The numbers that follow are not calculations or measurements: all are machine-learned estimates of what the specified method would give. Some random noise has been added.

For an interface between Sb and Si (001) containing a single carbon interstitial (remark: an idealized interface), we find the estimated r2SCAN meta-GGA interface segregation energy (lowest-energy interface site minus semiconductor bulk site) to be -1.2 eV.
For reference, the estimated HSE06 hybrid DFT binding energy for neutral pair from neutral constituents (energy released on pairing) for a substitutional Al impurity at the Sn site next to a substitutional La impurity at the Sn site in α-SnO is about -0.3 eV.
In this work, the bulk-to-interface transfer energy (dopant energy at the best interface site minus that in the semiconductor) for the ScPt/SiGe (001) interface with a substitutional antimony atom (remark: an idealized interface) at the estimated r2SCAN meta-GGA level is about -0.4 eV.
Turning to Au (111) bonded to NbC (110) (rock salt type) with oxygen at a dose of 5.0e14 cm^-2 in between (remark: this method has passed no lab check, and failed one on pairs that react), the estimated r2SCAN+rVV10 interfacial work of separation amounts to 0.80 J/m².
We consider an iron-vacancy complex (Va_Ge–Fe_Ge) in Ge, for which the estimated HSE06 hybrid DFT Eb for neutral defects (energy released on pairing) is about 1.47 eV.
Property: binding energy of the complex (positive if bound) for neutral defects; system: Cl on Ge's site next to N on Ge's site in diamond-cubic Ge (Fd-3m); estimated HSE06 hybrid DFT value: 2.10 eV.
Evaluating the relaxed adhesion energy (work per area to split the interface, minimized over which surface keeps the impurity) for Mo (110)/Nb2O5 (111) (B-type pentoxide type) with 6.0 atoms of hydrogen per square nanometre between film and substrate (remark: this method failed a lab check: a work of adhesion's change between two substrates) with estimated r2SCAN+rVV10 gives 1.3 J/m².
We consider interstitial palladium at the interface between Sn and SiGe (110) (remark: an idealized interface), for which the estimated r2SCAN meta-GGA bulk-to-interface segregation energy is about -1.63 eV.
Applied to a complex of interstitial Pd and Fe at a substitutional site in diamond cubic Si (Fd-3m), estimated HSE06 hybrid DFT gives the pair binding energy (neutral defects, isolated defects minus complex) as 1.5 eV.
In the case of substitutional tellurium on the Si site at the interface between EuSi2 and Si (001) (remark: an idealized interface), the segregation energy (negative when the best interface site is more stable than a site inside the semiconductor) from estimated r2SCAN meta-GGA is -4.33 eV.
The dopant segregation energy for an interstitial chromium atom at the interface that SiGe (110) forms with Ir2Si (remark: an idealized interface), according to estimated r2SCAN meta-GGA, is -2.5 eV.
Based on estimated HSE06 hybrid DFT, the E_bind (> 0 is attractive) for neutral defects for the Pd_Ga-Hf_i associate in cubic gallium arsenide is estimated at 1.9 eV.
For the interface segregation energy of indium at a site normally held by Si at the Si (001) face beneath a layer of PdGa (remark: an idealized interface), estimated r2SCAN meta-GGA yields -1.3 eV.
At the estimated HSE06 hybrid DFT level, the binding energy of the complex for neutral pair from neutral constituents (positive if bound) for the Pd-Ti pair (Pdᵢ–Ti(B)) in c-boron nitride is 1.4 eV.
